According to ML-r2SCAN, a neutral Cr vacancy in Ba2CrO4 (space group I4/mmm) (Cr-rich) has an unrelaxed defect formation energy of 10 eV.
According to ML-r2SCAN+U+rVV10, RbNaMnI4 (space group P21/m) has a width of the largest phonon bandgap of 32 1/cm.
According to ML-r2SCAN, rhombohedral B2 Co2 Nb1 (space group R3m) has a bare conduction-electron plasma energy E_p of 3.5 eV.
According to ML-r2SCAN, orthorhombic Bi1 Sr5 (space group Cmmm) has a root mean square (RMS) electron velocity on the Fermi surface of 3.7 ×10⁵ m/s.